Machine-learning estimates, not calculations

Compound & Space group & System & Theory & Remark & Result \\
\hline
β-Si₃N₄ & - & aluminum-tin pair (AlSi–SnSi) & ML-DFT-HSE06 & shallow levels aren't counted & (0/-) thermodynamic transition level above the valence band edge 0.68 eV \\
SiO2 & P3221 & Ag migration by the interstitial mechanism, α-quartz, charge +2 & surrogate DFT-HSE06 & - & migration barrier 0.15 eV \\
cubic Y₂O₃ & Ia3̄ & gallium-nitrogen pair (Ga_Y–Nᵢ) & surrogate DFT-HSE06 & shallow levels aren't counted & (3+/2+) thermodynamic transition level above the valence band edge 0.86 eV \\
HfZrO₄ & Pc & yttrium-manganese pair (Y_Hf–Mnᵢ), an ordered alloy & estimated DFT-HSE06 & shallow levels aren't counted & (2-/3-) thermodynamic transition level below the conduction band edge 0.06 eV \\
cuprite (Cu₂O) & - & silver-oxygen pair (Ag_Cu–Oᵢ) & surrogate DFT-HSE06 & - & pair binding energy (positive if bound) for Fermi energy at the valence band edge 0.26 eV \\
monoclinic HfO₂ & P2₁/c & aluminum-oxygen pair (Al_Hf–Oᵢ) & estimated DFT-HSE06 & shallow levels aren't counted & (+/0) thermodynamic transition level above the valence band edge 1.38 eV \\
TaN & P-6m2 & Sn migration by the vacancy mechanism, WC-type, on Ta's site, paired with a vacancy of Ta & surrogate DFT-r2SCAN & - & migration barrier 3.62 eV \\
anatase TiO₂ & I4₁/amd & migration of the Ni_Ti–v_Ti pair, charge state +2 & ML-DFT-r2SCAN & - & migration barrier 2.39 eV \\
alpha-Al₂O₃ & R3̄c & chlorine-copper pair (Clᵢ–Cuᵢ) & estimated DFT-HSE06 & - & pair binding energy (positive if bound) for Fermi energy at mid-gap 0.64 eV \\
Ge & - & phosphorus-zirconium pair (PGe–ZrGe) & ML-estimated DFT-HSE06 & - & pair binding energy (positive if bound) for neutral defects 0.36 eV \\
ZnO & - & lithium-antimony pair (LiZn–SbZn) & ML-predicted DFT-HSE06 & - & pair binding energy (positive if bound) for (Li_Zn–Sb_Zn) (q = +2) formed from Li_Zn (q = -1) + Sb_Zn (q = +3) 1.52 eV \\
2H-MoS2 & P63/mmc & S on Mo's site next to interstitial Co & estimated DFT-HSE06 & - & pair binding energy (positive if bound) for (S_Mo–Coᵢ) (q = 0) formed from S_Mo (q = -1) + Coᵢ (q = +1) 0.92 eV \\